# ML estimates for known or invented materials (not simulated directly)

compound	space group	method	DOS effective mass m$_{d}$* of the conduction band [m0]
Sr$_{7}$SiN$_{6}$	No. 60	ML-r²SCAN	0.3
Sr$_{2}$GaSF$_{5}$	No. 63	ML-r²SCAN	0.5
Ag5UO5	I-4m2	ML-r2SCAN+U	1.4
RhSb(PO$_{4}$)$_{2}$	No. 11	ML-r2SCAN+U	4
KNaCd2TeSeO	P-1	ML-r2SCAN+rVV10	0.22
K3AtF2	P-3m1	ML-r2SCAN+rVV10	0.4
Ni$_{2}$HfO$_{4}$	No. 62	ML-r2SCAN+U	5
MnGeF$_{6}$	No. 148	ML-r2SCAN+U	0.6
BaGeF6	Cmme	ML-r²SCAN	0.7
NaCoVCl$_{6}$	No. 5	ML-r2SCAN+U+rVV10	8
Eu4Tl9Mo3I2Br27	Cm	ML-r2SCAN+rVV10	3
K$_{3}$Na$_{2}$InO$_{4}$	No. 14	ML-r²SCAN	0.4
Hg2MgUS6	P21/c	ML-r2SCAN+rVV10	16
Rb3NbZn2O6	C2/m	ML-r²SCAN	0.7
Sr$_{2}$Li$_{4}$Ta$_{6}$PbO$_{20}$	No. 139	ML-r²SCAN	1.2
BaSrBeF$_{6}$	No. 163	ML-r²SCAN	0.6